Properties predicted by machine learning for real and hypothetical materials (not calculations)

We ran ML-r2SCAN on La2Ag2Al2C in P-3m1 and found that its net magnetic moment μ is 0.001 Bohr magnetons per atom.